Estimates, from a fitted model

# ML-estimated lattice constant a [ångströms]; ML-estimated enthalpy of formation [eV/atom]; ML-estimated Debye characteristic temperature [K]; ML-estimated rigidity modulus [GPa]; ML-estimated atomic volume [Å³]
Zn3B4O6Cl6 (I-43m), 9.13 -2.0 293 16.6 16.75
Re0.65Os0.35 (P63/mmc, no. 194), 2.886 -0.12 440 218 14.35
AlSeP2O9 (P4/ncc, no. 130), 8.40 -2.2 425 30.9 13.02
Mn2.7Ga0.95Si0.05 (I4/mmm, no. 139), 5.163 -0.18 390 64 13.64
CuHg6P4Cl6 (P213, no. 198), 10.71 -0.54 158 12.9 24.0
Ge3Ta (I4/mmm), 4.062 -0.20 394 102 16.72
Nb2PtO (P63/mmc, no. 194), 3.781 -1.3 314 87 13.97
CuIn (Pm-3m, no. 221), 3.669 -0.04 238 29.7 17.40
Nb9As7Pt (P-6), 9.56 -0.66 357 80 16.98
KScW2O8 (P-3m1), 5.712 -2.6 267 20.8 17.16
BaCo0.79Ni0.21S2 (P4/nmm), 5.946 -1.4 259 25.7 22.9
AlErRh2 (Fm-3m, no. 225), 5.849 -1.0 335 67 16.15
Gd2Ag (I4/mcm, no. 140), 7.78 -0.22 164 17.6 27.7
BaInN (P63/mmc, no. 194), 4.176 -0.54 220 27.0 23.9
MnW6O13 (R-3, no. 148), 6.90 -2.0 397 85 11.29
La2ScO2 (I4/mmm), 4.350 -2.5 271 31.5 22.5
Sr4In2Te2Se5 (P4/mbm), 9.58 -1.6 199 20.4 29.5
Eu3BWS9 (P63, no. 173), 10.27 -1.4 235 22.3 21.9
CaCo1.085Ni0.785As1.8P0.2 (I4/mmm, no. 139), 4.017 -0.68 287 43.5 16.56
Y0.25Pr0.75Fe2 (Fd-3m, no. 227), 8.00 -0.05 270 34.8 17.50
CsTaF6 (R-3), 7.97 -3.4 145 6.9 18.00
LiMnCoF6 (P42/mnm, no. 136), 4.760 -2.7 404 30.6 11.12
Ba2ScTe3Cl (P4/nmm, no. 129), 5.887 -2.0 180 17.9 34.4
copper(I) tetrathiomolybdate (I-42m, no. 121), 5.513 -0.50 249 18.0 21.3
RbS3O6F (R-3), 8.61 -1.6 214 8.1 16.86
Sr3Sc2WO9 (P-3m1, no. 164), 5.468 -3.3 470 81 13.02
Gd2Ni9N6 (R-3c, no. 167), 6.071 -0.42 404 80 11.06
NdAu3Sn7 (R-3c, no. 167), 8.65 -0.35 182 25.4 24.1
CdAlB4 (P6/mmm, no. 191), 3.192 -0.08 682 106 9.52
ZrTaW (Fd-3m, no. 227), 7.68 -0.09 271 66 19.14
Na3Mo2BrO7 (P63/mmc), 8.10 -2.1 294 17.9 16.25
SrCoSnP3O12 (R-3, no. 148), 8.33 -2.5 475 45.8 12.64